| formula | space group | functional | remark | result |
|---|---|---|---|---|
| intermetallic Y2FeCu | #38 | ML-r2SCAN | - | estimated energy gap 0.00 eV |
| Mg2AlSi | P4/mmm | ML-PBEsol | - | bulk modulus B 62 GPa |
| Ca3Fe2Hf2MnO12 | #142 | ML-r²SCAN+U | - | modulus of rigidity 65 GPa |
| Er5Si3 contact to Si(111), with Ir segregation | - | ML-r²SCAN with HSE06 band edges | this method failed a lab check; 4f levels left out | n-type barrier height 0.31 eV |